Estimated by a model fitted to DFT

{"compound": "α-Ge", "system": "Ga on Ge's site next to Zn on Ge's site", "method": "ML-estimated HSE06", "charge-neutral pair binding energy [eV]": -0.11}
{"compound": "β-Ga2O3", "space_group": "C2/m", "system": "Lu on Ga's site next to Y on Ga's site", "method": "surrogate HSE06", "binding energy when E_F lies at the host's own trapped hole's level [eV]": 0.01}
{"compound": "4H-SiC", "system": "Bi_C substitution next to substitutional In on the Si sublattice", "method": "ML-HSE06", "energy lowering upon pairing, Bi_C(+1) + In_Si(0) → Bi_C–In_Si(+1) [eV]": 1.04}
{"compound": "wurtzite GaN", "system": "S on N's site next to a vacancy of Ga", "method": "surrogate HSE06", "remark": "shallow levels aren't counted", "ε(+1/0) − E_V [eV]": 1.01}
{"compound": "corundum (Al2O3)", "system": "single Mg atom replacing Al and Sn on the Al sublattice on neighbouring sites", "method": "ML-HSE06", "charge-neutral pair binding energy [eV]": 5.82}
{"compound": "InGaZnO4", "space_group": "P2/m", "system": "complex of an arsenic atom occupying an oxygen site and silicon on the gallium site, an ordered alloy", "method": "ML-estimated HSE06", "binding energy (positive if they attract) (As_O(+3) + Si_Ga(+1) → As_O–Si_Ga(+4)) [eV]": -1.18}
{"compound": "bixbyite Y2O3", "system": "N on O's site next to N on O's site", "method": "ML-estimated HSE06", "energy released by the reaction N_O(0) + N_O(+1) → N_O–N_O(+1) [eV]": 2.47}
{"compound": "diamond", "system": "interstitial Cu atom paired with the Cr_i defect at nearest-neighbour distance", "method": "ML-HSE06", "binding energy (positive if they attract) (Fermi level at the valence band's top) [eV]": -1.21}
{"compound": "monoclinic HfO2", "system": "complex of Ba replacing a Hf atom and Sr on the Hf site", "method": "ML-estimated HSE06", "complex binding energy for total charge 0 [eV]": 1.71}
{"compound": "GeO2", "system": "Mn on interstitial sites with charge +1, rutile", "method": "ML-predicted HSE06", "migration barrier [eV]": 0.54}
{"compound": "La2O3", "space_group": "P-3m1", "system": "-2 state of vacancy-mediated Ta_La (V_La partner), hexagonal", "method": "ML-r2SCAN", "diffusion barrier [eV]": 2.06}
{"compound": "zinc-blende GaAs", "system": "arsenic at a gallium site paired with a Sc_Ga substitution", "method": "ML-estimated HSE06", "binding energy for As_Ga(+1) + Sc_Ga(0) → As_Ga–Sc_Ga(+1) [eV]": 0.05}
{"compound": "cubic Sc2O3", "system": "C_i-Cu_i complex", "method": "surrogate HSE06", "remark": "shallow levels aren't counted", "ε(+3/+2) above the valence band maximum [eV]": 2.63}
{"compound": "beta-Si3N4", "space_group": "P63/m", "system": "nearest-neighbour configuration of the Re_Si substitutional defect and C occupying one Si site", "method": "ML-predicted HSE06", "binding energy for C_Si(0) + Re_Si(+2) → C_Si–Re_Si(+2) [eV]": 0.63}
{"compound": "cubic ZnS", "system": "C_S-Cl_S complex", "method": "ML-predicted HSE06", "remark": "shallow levels aren't counted", "0/-1 level relative to the VBM [eV]": 1.25}
{"compound": "MgO", "space_group": "Fm-3m", "system": "V_O vacancy beside Re in place of one Mg atom", "method": "ML-predicted HSE06", "remark": "shallow levels aren't counted", "location of ε(+5/+4) above the valence band edge [eV]": 1.19}
{"compound": "rutile SnO2", "system": "Ga atom occupying a Sn site beside Ca replacing a Sn atom", "method": "surrogate HSE06", "remark": "shallow levels aren't counted", "(+1/0) level measured from the valence band maximum [eV]": 0.44}
{"compound": "cubic In2O3", "system": "W on In's site next to interstitial N", "method": "ML-HSE06", "binding energy of the neutral pair [eV]": 2.62}
{"compound": "C54 TiSi2", "system": "vacancy-assisted Te on Si sites (with V_Si)", "method": "ML-r2SCAN", "diffusion barrier [eV]": 1.16}
{"compound": "silicon", "system": "interstitial N next to interstitial Na", "method": "estimated HSE06", "remark": "shallow levels aren't counted", "energy of the +1/0 transition above the valence band top [eV]": 0.26}
{"compound": "GaSb-I", "system": "selenium substituting for antimony next to a sodium atom at an interstitial site", "method": "estimated HSE06", "remark": "shallow levels aren't counted", "energy of the +2/0 transition above the valence band top [eV]": 0.54}
{"compound": "zinc-blende SiGe", "space_group": "F-43m", "system": "O_Si-P_Si pair, an ordered alloy", "method": "ML-predicted HSE06", "binding energy (positive if they attract) (between neutral defects) [eV]": 0.81}
{"compound": "CaF2", "system": "interstitially diffusing Zr, q = +4, fluorite-type", "method": "ML-estimated HSE06", "long-range migration barrier [eV]": 2.87}
{"compound": "zinc-blende GaP", "space_group": "F-43m", "system": "F at an interstitial site with one F atom in an interstitial position as its nearest neighbour", "method": "ML-predicted HSE06", "remark": "shallow levels aren't counted", "thermodynamic charge transition level (+2/0) from the valence band [eV]": 0.13}
{"compound": "fluorite CeO2", "system": "F_i defect immediately neighbouring substitutional C on the O site", "method": "ML-estimated HSE06", "binding energy of the complex formed via C_O(+4) + F_i(-1) → C_O–F_i(+3) [eV]": 1.42}
{"compound": "h-BN", "system": "oxygen on the nitrogen site beside hafnium on the boron site", "method": "estimated HSE06", "pair binding energy at total charge +1 [eV]": 1.6}
{"compound": "Si2N2O", "space_group": "Cmc21", "system": "interstitial Mn in charge state +1, orthorhombic", "method": "estimated HSE06", "migration barrier [eV]": 0.33}
{"compound": "litharge-type SnO", "system": "C_Sn-V_O pair", "method": "ML-predicted HSE06", "binding energy (positive if they attract) (C_Sn(0) + v_O(+1) → C_Sn–v_O(+1)) [eV]": 0.83}
{"compound": "monoclinic ZrO2", "space_group": "P21/c", "system": "complex of the Cl_i defect and the Re-on-Zr substitution at nearest-neighbour separation", "method": "ML-predicted HSE06", "defect-pair binding energy for Re_Zr(+3) + Cl_i(+1) → Re_Zr–Cl_i(+4) [eV]": -0.32}
{"compound": "zinc-blende ZnTe", "system": "As_Te–V_Te pair in the +2 charge state", "method": "ML-estimated r2SCAN", "diffusion barrier [eV]": 1.36}
{"compound": "wurtzite ZnO", "system": "N_O with a neighbouring V_O [-1]", "method": "ML-r2SCAN", "migration enthalpy [eV]": 2.77}
{"compound": "wurtzite AlN", "space_group": "P63mc", "system": "complex of Fe at an Al site and an Y_Al substitution", "method": "surrogate HSE06", "remark": "shallow levels aren't counted", "ε(+1/0) − E_V [eV]": 0.55}